According to ML-r²SCAN+rVV10, the (111) facet of NaCl-type ThSe has a half the trace of the surface stress tensor (tensile positive) of 1.08 N/m. At the ML-r²SCANh, of the electrons alone, at long wavelengths level, MoCa₃O₆ [P2₁/c] shows an optical anisotropy Δn of 0.039. At the ML-r2SCAN meta-GGA level, VRhCaO₅ [C2/c] shows a frequency of the highest longitudinal optical (LO) mode at the Γ point of 890 1/cm. At the ML-r2SCAN meta-GGA level, Ga₂In₇V₈MnCa₄ [Pm] shows a ferromagnetic stabilization energy relative to the lowest competing magnetic order of -130 meV per magnetic atom. At the ML-r2SCAN meta-GGA level, VRu₃Zr₄ [P6₃cm] shows an interband ε2 at 2 eV of 27.7. According to ML-r²SCAN shifted to the HSE06 gap, double perovskite GdSr₂SbO₆ has a direct absorption onset at α = 10 μm⁻¹ of 6.32 eV. At the ML-r²SCAN+rVV10 level, a TaSi₂(101̄0) (P6₄22)/MgO(100) (Fm3̄m) junction shows a shortest interatomic distance across the interface of 2.01 Å. According to ML-r2SCAN meta-GGA, Zn₂PtBa [R3̄m] has an interband ε2 at 1.25 eV of 19.2. At the ML-r²SCAN+rVV10 level, the interface between Mo(110) and Si-terminated Ti₃SiC₂(0001) (312 MAX type) shows an interfacial separation of 1.98 Å. At the ML-r2SCAN meta-GGA level, RbHoO2 [R-3m] shows a bulk modulus of 90 GPa. At the ML-r²SCAN+rVV10 level, LaSBr [Pmmn] shows a Debye temperature θD from the average phonon frequency of 270 K. At the ML-r2SCAN meta-GGA level, RhNiIn₄ [I422] shows a sound velocity vT (shear mode) of 1.95 km s⁻¹.